ML estimates.

Ca8ScV3O16 (space group P-1)
functional: ML-r2SCAN+U
modulus of rigidity (G): 79 GPa

Rh with Mo in solid solution (600 K)
functional: ML-r²SCAN
ΔG_seg (bulk → GB): -0.16 eV

Hf3Al on amorphous HfSiO4
functional: ML-r²SCAN
remark: a learned potential made the glass; this method failed a lab check
eWF: 3.90 eV

LuP2Se2N3 (space group Cm)
functional: ML-r²SCAN
modulus of rigidity (G): 42.3 GPa

MnFeYbO₆ (space group P3̄1c)
functional: ML-HSE
predicted bandgap: 1.94 eV

MoLaBaKO₆ (space group F4̄3m)
functional: ML-HSE
predicted bandgap: 3.31 eV

bcc W(110)/tetragonal ZnSnAs₂(110) Schottky contact
functional: ML-r2SCAN+rVV10 with HSE06 band edges
remark: this method failed a lab check
electron injection barrier: -0.05 eV

(001) ZnAuIrMg surface (space group Pmmm)
functional: ML-r²SCAN
surface energy per unit area: 1.45 J m⁻²